# Machine-learning estimates (not first-principles results)

Q: What does ML-r2SCAN with HSE06's shift give for non-crystalline In-Si-Ge-O (cation ratio In:Si:Ge = 68:20:12) (remark: a learned potential made the glass; this method failed a lab check)?
A: The refractive index (633 nm) is 1.93.

Task: estimate the ML-r2SCAN with HSE06's shift result for amorphous In57Cu26Ge17 oxide (remark: a learned potential made the glass; this method failed a lab check).
Answer: refractive index (633 nm) 2.07

Q: What does ML-r2SCAN with HSE06's shift give for non-crystalline Hf₂₁Ba₉.₁La₇.₁Al₂.₄O₅₀.₁N₁₀.₃ (remark: a learned potential made the glass; this method failed a lab check)?
A: The refractive index (633 nm) is 2.07.

Q: What does ML-r2SCAN with HSE06's shift give for amorphous Mo83Nb17 oxynitride with 39% N (remark: a learned potential made the glass; this method failed a lab check)?
A: The refractive index (633 nm) is 2.48.

Q: What does ML-r2SCAN with HSE06's shift give for non-crystalline Te-doped Bi₂O₃ (19 cation % Te) (remark: a learned potential made the glass; this method failed a lab check)?
A: The refractive index (633 nm) is 2.33.

Q: What does ML-r2SCAN with HSE06's shift give for amorphous Sb44Sn32Si18Ge6 oxide (remark: a learned potential made the glass; this method failed a lab check)?
A: The refractive index (633 nm) is 1.93.

Q: What does ML-r2SCAN with HSE06's shift give for non-crystalline (Hf₀.₈₃Ti₀.₁₇)O₂ (remark: a learned potential made the glass; this method failed a lab check)?
A: The refractive index (633 nm) is 2.14.

Q: What does ML-r2SCAN with HSE06's shift give for non-crystalline (Si₀.₈₂Zr₀.₁₁Ge₀.₀₇)O₂ (remark: a learned potential made the glass; this method failed a lab check)?
A: The refractive index (633 nm) is 1.53.